Machine-learning estimates, not calculations

When tetragonal RuIn₃(001) on tetragonal AgTaF₆(001) is calculated with surrogate r²SCAN+rVV10, the work of separation is 1.28 J/m². When Fd-3m ZrW2(100) on I4/mcm SrS2(001) is calculated with surrogate r²SCAN+rVV10 (remark: this method failed a lab check: work of separation), the work of separation is 3.26 J/m². When bcc Nb(110) on stannite Ag₂ZnSnS₄(103) is calculated with surrogate r²SCAN+rVV10 (remark: this method failed a lab check: work of separation), the work of separation is 3.06 J/m². When Fd-3m HfW2(110) on F-43m GaSb(110) is calculated with surrogate r²SCAN+rVV10 (remark: this method failed a lab check: work of separation), the work of separation is 3.01 J/m². When α2-Ti₃Al(0001) on α-BiNbO₄(100) is calculated with surrogate r²SCAN+rVV10 (remark: this method failed a lab check: work of separation), the work of separation is 3.3 J/m². We ran surrogate r²SCAN+rVV10 on Pt3Sn(111) on VC(110) (rock salt structure) (remark: this method has passed no lab check, and failed one on pairs that react) and found that its work of separation is 3.69 J/m². When cubic LaTe(100) on hexagonal Mo₂GaC(0001) is calculated with surrogate r²SCAN+rVV10, the work of separation is 2.26 J/m². When rhombohedral MgAl₂Se₄(0001) on tetragonal Ag₂BaGeS₄(100) is calculated with surrogate r²SCAN+rVV10, the work of separation is 0.23 J/m². When TiO₂(110) [P4₂/mnm] on tetragonal MnO₂(110) is calculated with surrogate r²SCAN+rVV10, the work of separation is 2.66 J/m². When CuAu(101) in contact with TiSi(001) is calculated with surrogate r²SCAN+rVV10 (remark: this method has passed no lab check, and failed one on pairs that react), the work of separation is 2.79 J/m². We ran surrogate r²SCAN+rVV10 on fcc Co(100) on trigonal Co₂AlSi₂(01-11) and found that its work of separation is 3.57 J/m². We ran surrogate r²SCAN+rVV10 on hexagonal Re(0001) on orthorhombic CaCl₂(110) (remark: this method failed a lab check: work of separation) and found that its work of separation is 0.45 J/m². When rutile RuO₂(100) on D022 NbGa₃(001) is calculated with surrogate r²SCAN+rVV10, the work of separation is 3.05 J/m². When α-Pt₂Si(100) on cubic RuAl(100) is calculated with surrogate r²SCAN+rVV10, the work of separation is 4.11 J/m². We ran surrogate r²SCAN+rVV10 on mullite-type Bi₂Al₄O₉(010) on tetragonal BaSrTi₂O₆(100) [perovskite (110)] and found that its work of separation is 0.47 J/m². When tetragonal Hf₅Te₄(110) on hexagonal SrAg₅(11-21) is calculated with surrogate r²SCAN+rVV10, the work of separation is 1.35 J/m². We ran surrogate r²SCAN+rVV10 on CrB-type NiB(010) on β′-TaRu(101) and found that its work of separation is 4.27 J/m². When cubic SrPd₂(111) on hexagonal MoN(11-20) is calculated with surrogate r²SCAN+rVV10, the work of separation is 2.68 J/m². We ran surrogate r²SCAN+rVV10 on tetragonal NbP(001) on C15 LuIr₂(100) and found that its work of separation is 4.31 J/m². We ran surrogate r²SCAN+rVV10 on cubic PrB₆(111) on cubic TiRu(110) and found that its work of separation is 3.2 J/m². We ran surrogate r²SCAN+rVV10 on hexagonal TaS₂(0001) on rhombohedral GaF₃(0001) (remark: this method failed a lab check: work of separation) and found that its work of separation is 0.16 J/m². When tetragonal Si₃Ge(112) [diamond structure (110)] on cubic Rb₂O(110) is calculated with surrogate r²SCAN+rVV10, the work of separation is 0.97 J/m². We ran surrogate r²SCAN+rVV10 on orthorhombic PtGe(101) on bcc V(110) and found that its work of separation is 4.29 J/m². We ran surrogate r²SCAN+rVV10 on F-43m BN(110) on P42/mnm MgH2(110) and found that its work of separation is 1.61 J/m².